Predictions of a model fitted to DFT for materials that may not exist:

Crystal; Symmetry; Case; Theory; Surface energy σ [J/m²]
EuPdBi2; #63; (001) face; ML-r2SCAN; 0.55
CaCuGa4; #63; (100) face; ML-r2SCAN; 0.85
Cr4RuC4; R3m; (11-20) surface; ML-PBEsol; 3.15
Y3Zn4; #148; (14-50) face; ML-r2SCAN+rVV10; 1.37